Estimated by a model fitted to DFT

Q: What does surrogate r2SCAN+rVV10 give for the CaCl2(100)/ZnIn2Te4(100) interface?
A: The work per unit area to separate the interface into two free surfaces is 0.34 J/m^2.

Task: estimate the surrogate r2SCAN+rVV10 result for the BaS3(001)/K2PdCl4(201) interface.
Answer: work per unit area to separate the interface into two free surfaces 0.23 J/m^2

Task: estimate the surrogate r2SCAN+rVV10 result for I4/mmm Pt2Si(100) on Pnnm FeAs2(010) (remark: this method failed a lab check: work of separation).
Answer: work per unit area to separate the interface into two free surfaces 1.79 J/m^2

Task: estimate the surrogate r2SCAN+rVV10 result for the YbPd(110)/Ta4N5(001) interface.
Answer: work per unit area to separate the interface into two free surfaces 2.03 J/m^2

Q: What does surrogate r2SCAN+rVV10 give for Fm-3m CoSi2(111) on P-6m2 MoP(10-11)?
A: The work per unit area to separate the interface into two free surfaces is 3.14 J/m^2.

Q: What does surrogate r2SCAN+rVV10 give for the ScGe2(010)/MgGeO3(110) interface (remark: this method failed a lab check: work of separation)?
A: The work per unit area to separate the interface into two free surfaces is 1.32 J/m^2.

Q: What does surrogate r2SCAN+rVV10 give for C2/m MgV2O6(001) on R-3c AlF3(01-12)?
A: The work per unit area to separate the interface into two free surfaces is 0.7 J/m^2.

Task: estimate the surrogate r2SCAN+rVV10 result for the Fe(110)/Ru(0001) interface.
Answer: work per unit area to separate the interface into two free surfaces 5.53 J/m^2

Q: What does surrogate r2SCAN+rVV10 give for the Li(110)/BaO(100) interface (remark: this method failed a lab check: work of separation)?
A: The work per unit area to separate the interface into two free surfaces is 0.69 J/m^2.

Q: What does surrogate r2SCAN+rVV10 give for the AlInN2(110) [wurtzite (10-10)]/SrZn2As2(10-11) interface?
A: The work per unit area to separate the interface into two free surfaces is 1.28 J/m^2.

Task: estimate the surrogate r2SCAN+rVV10 result for the TiRe(100)/LaGa2(10-11) interface.
Answer: work per unit area to separate the interface into two free surfaces 3.55 J/m^2

Q: What does surrogate r2SCAN+rVV10 give for Pm-3m LaAlO3(110) on R-3c InF3(01-12)?
A: The work per unit area to separate the interface into two free surfaces is 2.13 J/m^2.